| crystal | theory | remark | Φ_Bn [eV] |
|---|---|---|---|
| TaB2(10-11) on Si(100) | ML-r2SCAN+rVV10 with HSE06 band edges | this method failed a lab check | 0.59 |
| Im-3m Na(110) on Fm-3m Na2Se(110), fit 3 | ML-r2SCAN+rVV10 with HSE06 band edges | this method failed a lab check | 0.25 |
| Cmcm CaAg(010) on Fm-3m SnTe(100) | ML-r2SCAN+rVV10 with HSE06 band edges | this method failed a lab check | 0.07 |
| Nb4AlC3(0001) on SrCaSn(100) | ML-r2SCAN+rVV10 with HSE06 band edges | this method failed a lab check | 0.14 |
| TiC(100) on BaCl2(001) | ML-r2SCAN+rVV10 with HSE06 band edges | this method failed a lab check | 3.12 |
| NbIr3(100) on Y3TaO7(010) | ML-r2SCAN+rVV10 with HSE06 band edges | this method failed a lab check | 2.03 |
| I4/mmm MoSi2(101) on R-3m SrCN2(11-20) | ML-r2SCAN+rVV10 with HSE06 band edges | this method failed a lab check | 1.68 |
| Pd7Se4(100) on PtO2(010) | ML-r2SCAN+rVV10 with HSE06 band edges | this method failed a lab check | 0.89 |